ML estimates for known or invented materials (not simulated directly)

We ran ML-r2SCAN on a learned potential's paths on B migration by the vacancy mechanism in MoB2S4 (P-3m1) (charge: 2, path: the easiest) and found that its diffusion energy barrier is 1.8 eV.